Task: estimate the ML-r²SCAN, quasi-harmonic to first order result for orthorhombic BaNdHoCdCo<sub>2</sub> in Pmm2, #25.
Answer: mean linear thermal expansion at 300 K by r2SCAN 13 10⁻⁶/K